A fitted model's guesses for real and hypothetical materials:

Task: estimate the ML-DFT (r2SCAN) result for CuNiLi$_2$F$_6$ in Fm$\bar{3}$m.
Answer: shear modulus 36.9 GPa

Task: estimate the ML-DFT (r2SCAN) result for the (112) surface of K2SnTe4 in Pnma.
Answer: VBM depth below vacuum 4.67 eV

Task: estimate the ML model of the study of adsorption in HSE06+D4 (starting from r2SCAN's structures) result for CuIrCa$_3$(1 0 0) surface in Pmmn.
Answer: H adsorption energy (HSE06+D4) -0.82 eV

Q: What does ML-r2SCAN+U give for CrCaTe$_3$ in P$\bar{1}$?
A: The estimated band gap is 0.00 eV.

Q: What does ML-DD-RSH-CAM give for Ca on Rb's site in Rb3PdH5 in P4/mbm (remark: further charges may be stable)?
A: The (+1/0) defect level above the top of the valence band is 4.48 eV.

Task: estimate the ML-r2SCAN+U result for IrCa$_2$O$_4$ in Pbam (remark: without LO-TO splitting).
Answer: highest optical phonon frequency at Γ 634 1/cm

Task: estimate the ML-DFT (r2SCAN) result for Cu$_4$Y in I4/mmm.
Answer: shear modulus 23.5 GPa

Task: estimate the ML-DFT (r2SCAN) result for Sr(BrO$_3$)$_2$·H$_2$O in C2/c.
Answer: ε(0) 6.8

Q: What does ML-r2SCAN+U give for NiSIn$_3$ in P$\bar{1}$ (remark: without LO-TO splitting)?
A: The highest optical phonon frequency at Γ is 274 1/cm.

Q: What does ML-r2SCAN+D4 give for the (1 0 0) facet of GeO$_2$ (germanium oxide) in I$\bar{4}$2d?
A: The VBM depth below vacuum is 8.56 eV.

Task: estimate the ML-DFT (r2SCAN) result for the (1 0 0) facet of CaSc$_2$O$_4$ (calcium scandium oxide) in I$\bar{4}$.
Answer: VBM depth below vacuum 5.37 eV

Task: estimate the ML-r2SCAN with HSE06 band edges result for the CoSi/4H-SiC(0001) metal-semiconductor junction (remark: this method failed a lab check).
Answer: Schottky barrier Φ$_n$ 1.36 eV

Task: estimate the ML-r2SCAN on a learned potential's paths result for copper diffusion via vacancies in Cu2GeS4Zn in I-42m (ion charge: 1, path: the easiest).
Answer: E$_{mig}$ 1.04 eV

Q: What does ML-DFT (r2SCAN) give for a-AlHfZrYO$_x$N$_y$ (Al:Hf:Zr:Y = 64:19:12:5, O:N = 26:74) (remark: a learned potential made the glass)?
A: The static relative permittivity ε$_r$ is 15.8.

Task: estimate the ML-DFT (r2SCAN) result for the Pt$_2$Si/AlN(0001) metal-semiconductor junction.
Answer: interfacial energy per unit area (γ$_{int}$) 1.84 J/m2

Q: What does ML-HSE06 + SOC give for HgAg$_2$SiSe$_4$ in I$\bar{4}$2m?
A: The effective mass of holes is 0.81 mₑ.